Estimates, from a fitted model

Panel (b): Sr5I3, room-temperature ML-estimated electron effective mass 1.38 m₀.